Machine-learning estimates, not calculations

We ran ML-estimated HSE06 on the Ta-on-Al substitution and the I_O substitutional defect on neighbouring sites in θ-Al2O3 and found that its charge-conserving binding energy for I_O(+1) + Ta_Al(+1) → I_O–Ta_Al(+2) is -0.16 eV.
We ran estimated HSE06 on the As_Hf-Y_Zr complex in HfZrO4 (Pc) (an ordered alloy) and found that its pair binding energy at total charge -2 is 0.05 eV.
We ran ML-HSE06 on Mg on Ga's site next to Sn on Ga's site in InGaZnO4 (P2/m) (an ordered alloy) and found that its binding energy for E_F pinned at the valence band's top is 0.06 eV.
We ran ML-HSE06 on the Ca_Mo substitutional defect next to interstitial O in bulk 2H-MoS2 and found that its pair binding energy (Ca_Mo(0) + O_i(0) → Ca_Mo–O_i(0)) is 0.83 eV.
When vacancy-mediated B diffusion in GaSb (F-43m) (zinc-blende, on Ga's site, paired with a vacancy of Ga, charge 0) is calculated with ML-r2SCAN, the migration barrier is 2.07 eV.
When interstitial vanadium diffusion in garnet YAG (doubly positive) is calculated with estimated r²SCAN, the migration barrier is 1.21 eV.
We ran ML-estimated HSE06 on the nearest-neighbour configuration of the V_O defect and an extra Mn atom between lattice sites in quartz-type GeO2 (remark: shallow levels aren't counted) and found that its thermodynamic +4/+2 level above the valence band is 1.2 eV.
When Co interstitial carrying total charge +1 in ZnTe (zinc-blende) is calculated with surrogate r2SCAN, the energy barrier for diffusion (excluding formation) is 0.49 eV.
When Mg on Zr's site next to Nb on Zr's site in monoclinic ZrO2 is calculated with ML-HSE06, the fixed-charge binding energy for Mg_Zr(+1) + Nb_Zr(+1) → Mg_Zr–Nb_Zr(+2) is 0.03 eV.
We ran ML-r2SCAN on Ba on the Ni site paired with a Ni vacancy in NiSi2 (fluorite-type) and found that its diffusion barrier is 3.19 eV.
When Mg on Cu's site next to Ti on Cu's site in cuprite Cu2O is calculated with ML-predicted HSE06 (remark: shallow levels aren't counted), the thermodynamic +2/+1 level above the valence band is 1.07 eV.
When S on C's site next to Te on C's site in C (Fd-3m) is calculated with ML-predicted HSE06 (remark: shallow levels aren't counted), the (0/-1) level measured from the valence band maximum is 4.43 eV.